Machine-learning estimates

With ML-r2SCAN+rVV10, we obtain for Rb2NaTmCl6 [P1] a shear modulus G of 9.0 GPa.